Be7Si8O19 [P21] by ML-DFT-r2SCAN -> specific isochoric heat capacity c_v at T = 298 K 0.838 kJ/(kg K)
Bi4Te3S3 [R3m] by ML-r2SCAN+rVV10 -> specific isochoric heat capacity c_v at T = 298 K 0.183 kJ/(kg K)
MnMgTi2O6 [R3] by ML-r2SCAN+U -> specific isochoric heat capacity c_v at T = 298 K 0.689 kJ/(kg K)
InLaCa3Se6 [R-3c] by ML-r2SCAN+rVV10 -> specific isochoric heat capacity c_v at T = 298 K 0.312 kJ/(kg K)
MnCu2Se4 [P-42m] by ML-r2SCAN+rVV10 -> specific isochoric heat capacity c_v at T = 298 K 0.332 kJ/(kg K)
HgCrLuO5 [P21/m] by ML-r2SCAN+U -> specific isochoric heat capacity c_v at T = 298 K 0.310 kJ/(kg K)
Zn5SrSb4 [P-3m1] by ML-r2SCAN+rVV10 -> specific isochoric heat capacity c_v at T = 298 K 0.268 kJ/(kg K)
NaMnCe2C4O12F [P63/mmc] by ML-r2SCAN+U -> specific isochoric heat capacity c_v at T = 298 K 0.555 kJ/(kg K)